A fitted model's guesses for materials that may not exist (not first-principles results).

The (100) facet of orthorhombic calcium metavanadate (CaV$_2$O$_6$) (space group Pmn2$_1$) was studied in ML-DFT (r2SCAN), where its ionization potential (IP) equals 7.9 eV.